ML-r2SCAN+rVV10 gives Ag5TaRb5SbTe12 (P3m1) an E_coh of 3.09 eV/atom.
ML-r2SCAN meta-GGA predicts that FeSi3 (P2_1/m) has an E_coh of 4.69 eV/atom.
ML-r2SCAN meta-GGA gives AlZnPt2Ca (I-4m2) an E_coh of 4.63 eV/atom.
ML-r2SCAN meta-GGA predicts that Ag5Co3Ga2Al2Hf2 (Immm) has an E_coh of 4.02 eV/atom.
ML-r2SCAN meta-GGA predicts that Al10ZrP2N8 (Pm) has an E_coh of 5.46 eV/atom.
ML-r2SCAN meta-GGA gives AlGe3N5 (P6_3/m) an E_coh of 4.74 eV/atom.
ML-r2SCAN meta-GGA gives CoSr3As2 (Pnma) an E_coh of 3.57 eV/atom.
ML-r2SCAN meta-GGA predicts that La2ZnGePd3Pt3 (C2/m) has an E_coh of 5.16 eV/atom.